Estimates only: a machine-learned model predicted what each named method would give, and no value below is a calculation or measurement. Some random noise has been added.

Within estimated r2SCAN, the segregation energy (dopant energy at the best interface site minus that inside the semiconductor) for substitutional Se at the interface of SiGe(110) with an overlayer of Tl (hcp) (remark: an idealized interface) comes to -2.97 eV.
For reference, the estimated r2SCAN interface segregation energy (lowest-energy interface site minus semiconductor bulk site) for an extra Ru atom between lattice sites where TiIr meets Si(001) (remark: an idealized interface) is -2.5 eV.
Estimated r2SCAN predicts the segregation energy (energy change on moving the dopant from inside the semiconductor to its most stable interface site) for a substitutional S atom at an interface site in the Hf4CuSi4/Si(110) stack (remark: an idealized interface) to be about -3.3 eV.
The estimated r2SCAN functional places the best-site segregation energy for one C atom in place of a host Si atom in the interfacial region of LuSi (CrB type)/SiGe(001) (remark: an idealized interface) at 0.4 eV.
In this work, the segregation energy per atom (most stable interface position minus a position inside the semiconductor) for Zn substituting for Ge at the interface of Ge(001) with an overlayer of V3Ir (relaxed from COD 1523683) (remark: an idealized interface) at the estimated r2SCAN level is about -1.26 eV.
The bulk-to-interface transfer energy (dopant energy at the best interface site minus that in the semiconductor) that estimated r2SCAN assigns to a single Co interstitial at the interface that Si(110) forms with TiPt8 (remark: an idealized interface) is -2.14 eV.
The estimated r2SCAN functional places the interface segregation energy (referenced to the dopant inside the semiconductor, negative if the best interface site attracts it) for Sb occupying one Si site at the interface of Rh2Ge on Si(001) (remark: an idealized interface) at -1.20 eV.
For the NbC/Si(001) heterointerface hosting substitutional C on the Si site (remark: an idealized interface), the estimated r2SCAN segregation energy per atom (most stable interface position minus a position inside the semiconductor) is -0.73 eV.
